These calculated values have been blurred a little, so none is exact

HfO2 in Pca21, Mg on Hf's site next to Y on Hf's site by approximate HSE06 (remark: the host may rearrange around Mg_Hf(0)) => pair binding energy for neutral pair from neutral constituents (energy released on pairing) 1.11 eV
α-Al₂O₃ in R-3c, no. 167, Y–La complex (YAl–LaAl) by approximate HSE06 => pair binding energy for neutral pair from neutral constituents (energy released on pairing) 0.26 eV
zinc-blende GaAs in F-43m, Mg on Ga's site next to a vacancy of As by approximate HSE06 => acceptor ionization energy (−/0) 0.8 eV
3C-SiC, V_Si-mediated Bi_Si diffusion, -1 charge state, unpaired electrons: 2 by approximate r²SCAN (remark: The final single points moved r2SCAN's barrier by +0.19 eV, so it depends on the k-points, or on which electronic state a run finds; At the lowest form or the saddle a carrier is only weakly bound, and spreads over much of the supercell; In HSE06 the form with 0 unpaired electrons is 0.09 eV lower, and its own barrier is 4.93 eV) => three-dimensional migration energy 3.91 eV
fcc Pt, V_Pt-mediated Zr_Pt diffusion by approximate r²SCAN => three-dimensional migration energy 1.48 eV
zincblende ZnTe, V_Zn-mediated Cd_Zn diffusion, -2 charge state by approximate r²SCAN => three-dimensional migration energy 1.59 eV
rutile SnO₂, Heᵢ migration, neutral by approximate HSE06 => migration energy along [0 0 1] 0.01 eV
bixbyite Y₂O₃, Taᵢ migration, +2 charge state, unpaired electrons: 3 by approximate HSE06 (remark: If the spin changes on the way, to 1 unpaired electrons, the barrier in r2SCAN could be as low as 2.12 eV; If the spin changes on the way, to 1 unpaired electrons, the barrier in HSE06 could be as low as 2.26 eV) => three-dimensional migration energy 3.27 eV
diamond-cubic Ge in Fd-3m, B on Ge's site next to Sb on Ge's site by approximate HSE06 => pair binding energy for p-type limit, EF = Ev (energy released on pairing) 0.58 eV
quartz (SiO₂) in P3₂21, no. 154, F–C complex (Fᵢ–C_Si) by approximate HSE06 (remark: C_Si–F_i(0) can rearrange into a lower defect; C_Si–F_i can rearrange into a lower defect; F_i can rearrange into a lower defect) => pair binding energy for C_Si× + Fᵢ× ⇌ (C_Si–Fᵢ)× (energy released on pairing) 0.97 eV
Mg1 O1 in Fm-3m, no. 225, vacancy–N complex (VO–NO) by approximate HSE06 => pair binding energy for N_O′ + V_O• ⇌ (N_O–V_O)× (energy released on pairing) 0.86 eV
β-Ga₂O₃ in C2/m, no. 12, H–Si complex (Hᵢ–Si_Ga) by approximate HSE06 => pair binding energy for neutral pair from neutral constituents (energy released on pairing) 0.14 eV